Properties predicted by machine learning for possibly hypothetical materials (not first-principles results)

## Y2V8Zn3PC5 (space group No. 15)
ML-r²SCAN results
free-carrier plasma frequency: 1.81 eV